Estimates for ideal, clean interfaces

[ML-predicted r2SCAN+rVV10] ZrSiS(001) on top of MoN(10-10): interfacial work of separation = 1.19 J/m^2
[ML-predicted r2SCAN+rVV10] hexagonal CdS(10-10) on top of Cs2S(101): interfacial work of separation = 0.49 J/m^2
[ML-predicted r2SCAN+rVV10] SrNiF6(11-20) on top of CeO2(111): interfacial work of separation = 0.98 J/m^2
[ML-predicted r2SCAN+rVV10] Cu(110) on top of Ta3Al2C(110): interfacial work of separation = 3.95 J/m^2
[ML-predicted r2SCAN+rVV10] Cu6Sn5(001) on top of PdTe2(0001): interfacial work of separation = 1.07 J/m^2
[ML-predicted r2SCAN+rVV10] YRh2(110) on top of TaN(11-20) [P-6m2]: interfacial work of separation = 3.81 J/m^2
[ML-predicted r2SCAN+rVV10] NbAs(101) on top of Be(10-11): interfacial work of separation = 2.79 J/m^2
[ML-predicted r2SCAN+rVV10] Sc(0001)/MgB-terminated MgB2(10−14) (remark: this method has passed no lab check, and failed one on pairs that react): interfacial work of separation = 3.19 J/m^2